Estimated by a model fitted to DFT

[estimated r²SCAN+rVV10] ZrTe₃ (001)/ScPd₃ (100) interface: work of separation = 2 J/m²
[estimated r²SCAN+rVV10] Pm-3m ScPt3(100) on Cmc21 BaMgF4(010) (remark: this method failed a lab check: work of separation): work of separation = 1 J/m²